Properties predicted by machine learning for known or invented materials

Task: estimate the ML-r2SCAN result for Au₃V on a-ZrO₂ (remark: a learned potential made the glass).
Answer: unrelaxed work of separation 1.26 J/m²

Q: What does ML-r2SCAN+rVV10 give for the 1L WSSe (S side down)/HfN(100) interface?
A: The unrelaxed work of separation is 1.42 J/m².

Q: What does ML-r2SCAN with HSE06's shift give for amorphous tantalum titanium hafnium oxide (Hf/(Ta+Ti+Hf) = 0.29, Ti/(Ta+Ti+Hf) = 0.28) (remark: a learned potential made the glass; this method failed a lab check)?
A: The estimated Tauc gap is 4.37 eV.

Task: estimate the ML-HSE06 with spin–orbit coupling result for In0.3125Ga0.6875N/GaN on Al0.1875Ga0.8125N(0001) (remark: this method failed a lab check).
Answer: hole barrier from the first layer into the second 0.39 eV

Q: What does ML-RPBE give for the (31-1) surface of FeV in C2/m?
A: The adsorption energy of OH by RPBE is -1.33 eV.

Task: estimate the ML-r2SCAN result for triclinic Rh₂IrCo₇Se₁₆ in P1̄, No. 2.
Answer: energy of formation -0.36 eV/atom

Task: estimate the ML-r2SCAN with HSE06 band edges result for a Mg dopant on an Al site (Mg_Al) in tetragonal ordered Ga₀.₅Al₀.₅N in I4̄2d, No. 122 (remark: further charges may be stable).
Answer: transition level above valence band (0/-1) 0.83 eV

Task: estimate the ML model of the study of adsorption in HSE06 (starting from r2SCAN's structures) result for the (20-21) surface of NaZr3Te6 in P-3m1.
Answer: adsorption energy of H2O by HSE06 -0.82 eV

Q: What does an ML model of the study of adsorption in HSE06+D4 (starting from r2SCAN's structures) give for the (011) surface of BaPd2Zn5 in Immm?
A: The adsorption energy of H by HSE06+D4 is -0.19 eV.

Q: What does ML-r2SCAN+rVV10 with HSE06 band edges give for Pd(111) bonded to B-type pentoxide-type Ta₂O₅(111)?
A: The electron barrier is 1.67 eV.

Task: estimate the ML-r2SCAN result for the (110) surface of Ti5Nb3AlMo8 in Immm.
Answer: adsorption energy of H by r2SCAN -1.08 eV

Task: estimate the ML-r2SCAN+rVV10 result for rhombohedral Ti₅Al₂C₃(0001)/hexagonal CrSb(101̄0) (remark: this method failed a lab check).
Answer: work of separation 3.15 J/m²

Task: estimate the ML-r2SCAN result for a monoclinic Ni₂GeS₃(0 1 0) slab in Cc, No. 9.
Answer: surface energy 0.49 J/m2

Task: estimate the ML-r2SCAN result for VTeO4Cl in R-3c (at 300 K).
Answer: isotopically pure lattice thermal conductivity 1.96 W/(m K)

Task: estimate the ML-r2SCAN result for a monoclinic Nb₂W₂V₇(1 1 2̄) slab in C2/m, No. 12.
Answer: work function 4.68 eV

Q: What does ML-r2SCAN give for amorphous Hf–Si–Se (38 at.% Hf, 18 at.% Si and 44 at.% Se) (remark: a learned potential made the glass)?
A: The static dielectric constant is 17.2.

Task: estimate the ML model of a dielectric-dependent hybrid with spin–orbit coupling result for the interface of AgNbO₃ with KₓAg₁₋ₓNbO₃ (x = 0.5), pseudomorphic on PbHfO₃(001) (remark: this method failed a lab check).
Answer: hole barrier from the first layer into the second 0.35 eV

Task: estimate the ML-r2SCAN result for amorphous Fe–Co–Zr (70 at.% Fe, 16 at.% Co and 14 at.% Zr) (remark: a learned potential made the glass).
Answer: density 7.66 g/cm³

Task: estimate the ML model of the study of adsorption in HSE06+D4 (starting from r2SCAN's structures) result for a triclinic Np₆Cs₂HO₂₁(1 0 0) slab in P1, No. 1.
Answer: adsorption energy of S by HSE06+D4 0.80 eV

Task: estimate the ML-r2SCAN+rVV10 result for the 1L phosphorene/ZrSiSe interface.
Answer: unrelaxed work of separation 0.30 J/m²

Q: What does ML-r2SCAN give for monoclinic Pd₂Zn₃BeF₁₅ in P2₁/m, No. 11?
A: The mean electron mass is 9.1 m_e.

Task: estimate the ML-r2SCAN+rVV10 with HSE06 band edges result for a missing Zn atom (v_Zn) in monoclinic ZnIn₂SiTe₃Se in Cm, No. 8 (in the growth limit that most favours this defect) (remark: further charges may be stable).
Answer: formation energy with Fermi level in mid gap 0.39 eV

Task: estimate the ML-r2SCAN+rVV10 result for monoclinic BiCu₂GaSr₂Se₇ in Pm, No. 6.
Answer: estimated band gap 0.00 eV

Q: What does ML-r2SCAN give for Re in Ta at 750 K?
A: The free energy of segregation to grain boundaries is -0.14 eV.

Q: What does ML-HSE06 give for an Yb dopant on a Ba site (Yb_Ba) in tetragonal Sc₂Ba₃O₆ in I4/mmm, No. 139 (remark: further charges may be stable)?
A: The transition level above valence band (+1/0) is 2.72 eV.

Task: estimate the ML-r2SCAN result for Cs12KAl4 in Im-3.
Answer: energy of formation 0.02 eV/atom

Q: What does ML-r2SCAN+rVV10 give for a trigonal HfGe₂Se₆(0001) slab in P3̄m1, No. 164?
A: The ionization energy is 5.91 eV.

Task: estimate the ML-r2SCAN with HSE06 band edges result for ScZn12 on SiGe(110) (remark: this method failed a lab check).
Answer: electron barrier 0.61 eV

Task: estimate the ML-r2SCAN result for crystalline MoTaN₂ on a-Al₂O₃ (remark: a learned potential made the glass).
Answer: unrelaxed work of separation 1.25 J/m²

Q: What does ML-r2SCAN with hybrid band edges give for amorphous Al0.5La0.5O1.29N0.14 on Ga2AsP (remark: a learned potential made the glass; this method failed a lab check)?
A: The electron barrier is 1.65 eV.

Task: estimate the ML-r2SCAN result for monoclinic SnMgSiO₅ in C2/c, No. 15.
Answer: mean electron mass 0.41 m_e

Task: estimate the ML-r2SCAN+rVV10 result for the (001) surface of AgReO4 in Pbcn.
Answer: surface energy 0.33 J/m2